# Estimates from a network trained on simulations (not calculations)

Ce2Cu2Rh3S6 in P63/mmc, (10-11) surface / ML-r²SCAN / work function: 4.5 eV